1. In0.375Al0.625Sb/In0.5Al0.3125Ga0.1875As on InP(001): ML-HSE06 + SOC (remark: this method failed a lab check) CBM of the second layer relative to the first layer -0.6 eV
2. Al0.625Ga0.375As0.125Sb0.875/GaSb heterostructure, (001) orientation, at the in-plane lattice constant of InAs: ML-HSE06 + SOC (remark: this method failed a lab check) CBM of the second layer relative to the first layer -0.4 eV
3. GaAsSb (12.5% Sb)/InAlAs (12.5% In) heterostructure, (110) orientation, at the in-plane lattice constant of Al0.8125Ga0.1875As: ML-HSE06 + SOC (remark: this method failed a lab check) CBM of the second layer relative to the first layer 0.1 eV
4. AlGaAs (31.25% Al)/GeSn (6.25% Sn) heterostructure, (001) orientation, at the in-plane lattice constant of GaAs: ML-HSE06 + SOC (remark: this method failed a lab check) CBM of the second layer relative to the first layer -0.3 eV
5. AlP/GaPSb (12.5% Sb) heterostructure, (110) orientation, at the in-plane lattice constant of Ge: ML-HSE06 + SOC (remark: this method failed a lab check) CBM of the second layer relative to the first layer 0.4 eV
6. InAsP (75% P)/In0.4375Al0.3125Ga0.25As heterostructure, (110) orientation, at the in-plane lattice constant of GaAs: ML-HSE06 + SOC (remark: this method failed a lab check) CBM of the second layer relative to the first layer 0.2 eV
7. GaAsP (75% P)/Al0.875Ga0.125As0.875P0.125 heterostructure, (001) orientation, at the in-plane lattice constant of InP: ML-HSE06 + SOC (remark: this method failed a lab check) CBM of the second layer relative to the first layer 0.2 eV
8. AlAsSb (6.25% Sb)/AlGaAs (37.5% Al) heterostructure, (001) orientation, at the in-plane lattice constant of In0.125Ga0.875As: ML-HSE06 + SOC (remark: this method failed a lab check) CBM of the second layer relative to the first layer 0.1 eV
9. InGaAs (87.5% In)/Al0.6875Ga0.3125As0.3125Sb0.6875 heterostructure, (001) orientation, at the in-plane lattice constant of InAs: ML-HSE06 + SOC (remark: this method failed a lab check) CBM of the second layer relative to the first layer 1.2 eV
10. AlGaP (18.75% Al)/AlGaP (25% Al) heterostructure, (001) orientation, at the in-plane lattice constant of Zn0.625Cd0.375Se: ML-HSE06 + SOC (remark: this method failed a lab check) CBM of the second layer relative to the first layer 0.0 eV
11. InGaP (43.75% In)/GaAsP (37.5% P) heterostructure, (001) orientation, at the in-plane lattice constant of Al0.375Ga0.625As: ML-HSE06 + SOC (remark: this method failed a lab check) CBM of the second layer relative to the first layer 0.0 eV
12. Ge/Al0.0625Ga0.9375As0.8125P0.1875 heterostructure, (001) orientation, at the in-plane lattice constant of InP: ML-HSE06 + SOC (remark: this method failed a lab check) CBM of the second layer relative to the first layer 0.2 eV
13. GaAs/In0.75Ga0.25As on AlP0.3125Sb0.6875(110): ML-HSE06 + SOC (remark: this method failed a lab check) CBM of the second layer relative to the first layer -0.1 eV
14. ZnCdS (43.75% Zn)/InP heterostructure, (001) orientation, at the in-plane lattice constant of In0.175Ga0.825As: ML-HSE06 + SOC (remark: this method failed a lab check) CBM of the second layer relative to the first layer 0.0 eV
15. GaAs/Al0.3125Ga0.6875As0.5625Sb0.4375 heterostructure, (110) orientation, at the in-plane lattice constant of Ge: ML-HSE06 + SOC (remark: this method failed a lab check) CBM of the second layer relative to the first layer 0.2 eV
16. In0.75Ga0.25As0.8125Sb0.1875/InGaP (93.75% In) heterostructure, (001) orientation, at the in-plane lattice constant of In0.25Ga0.75As: ML-HSE06 + SOC (remark: this method failed a lab check) CBM of the second layer relative to the first layer 0.4 eV
17. Al0.1875Ga0.8125As0.125Sb0.875/In0.0625Al0.9375P0.0625Sb0.9375 on InP0.5625Sb0.4375(001): ML-HSE06 + SOC (remark: this method failed a lab check) CBM of the second layer relative to the first layer 0.5 eV
18. GaAsP (50% P)/AlPSb (12.5% Sb) heterostructure, (110) orientation, at the in-plane lattice constant of GaAs: ML-HSE06 + SOC (remark: this method failed a lab check) CBM of the second layer relative to the first layer -0.3 eV
19. InGaAs (25% In)/InAlAs (25% In) heterostructure, (001) orientation, at the in-plane lattice constant of GaAs: ML-HSE06 + SOC (remark: this method failed a lab check) CBM of the second layer relative to the first layer 0.4 eV
20. GaAs0.0625Sb0.9375/In0.0625Al0.625Ga0.3125As on GaAs(001): ML-HSE06 + SOC (remark: this method failed a lab check) CBM of the second layer relative to the first layer 0.1 eV
21. InGaAs (87.5% In)/AlAs heterostructure, (001) orientation, at the in-plane lattice constant of AlAs0.6875P0.3125: ML-HSE06 + SOC (remark: this method failed a lab check) CBM of the second layer relative to the first layer 0.6 eV
22. GaPSb (18.75% Sb)/InAsP (50% P) heterostructure, (001) orientation, at the in-plane lattice constant of InP: ML-HSE06 + SOC (remark: this method failed a lab check) CBM of the second layer relative to the first layer -0.4 eV
23. AlGaAs (81.25% Al)/In0.6875Ga0.3125As0.375P0.625 heterostructure, (001) orientation, at the in-plane lattice constant of InAs: ML-HSE06 + SOC (remark: this method failed a lab check) CBM of the second layer relative to the first layer -0.5 eV
24. In0.6875Ga0.3125As0.8125Sb0.1875/In0.0625Al0.5Ga0.4375Sb on InP(110): ML-HSE06 + SOC (remark: this method failed a lab check) CBM of the second layer relative to the first layer 0.7 eV
25. In0.8125Ga0.1875As0.6875P0.3125/InAlSb (12.5% In) heterostructure, (001) orientation, at the in-plane lattice constant of InP: ML-HSE06 + SOC (remark: this method failed a lab check) CBM of the second layer relative to the first layer 0.8 eV
26. In0.3125Al0.375Ga0.3125As/GaAs0.8125Sb0.1875 on GaAs(001): ML-HSE06 + SOC (remark: this method failed a lab check) CBM of the second layer relative to the first layer -0.1 eV
27. In0.625Ga0.375Sb/Al0.6875Ga0.3125As0.4375Sb0.5625 on GaSb(110): ML-HSE06 + SOC (remark: this method failed a lab check) CBM of the second layer relative to the first layer 0.2 eV
28. In0.6875Al0.1875Ga0.125As/Hg0.125Cd0.875S0.6875Se0.3125 on GaAs(001): ML-HSE06 + SOC (remark: this method failed a lab check) CBM of the second layer relative to the first layer -0.4 eV
29. InAs/In0.1875Al0.8125As0.4375Sb0.5625 heterostructure, (001) orientation, at the in-plane lattice constant of In0.1875Al0.8125Sb: ML-HSE06 + SOC (remark: this method failed a lab check) CBM of the second layer relative to the first layer 1.2 eV
30. CdSSe (43.75% Se)/Al0.625Ga0.375As0.25Sb0.75 heterostructure, (001) orientation, at the in-plane lattice constant of In0.375Al0.625As: ML-HSE06 + SOC (remark: this method failed a lab check) CBM of the second layer relative to the first layer 1.1 eV
31. Ge/Si0.96875Sn0.03125 on Si0.78125Ge0.21875(110): ML-HSE06 + SOC (remark: this method failed a lab check) CBM of the second layer relative to the first layer -0.3 eV
32. InAs/InAsP (62.5% P) heterostructure, (001) orientation, at the in-plane lattice constant of InP: ML-HSE06 + SOC (remark: this method failed a lab check) CBM of the second layer relative to the first layer 0.3 eV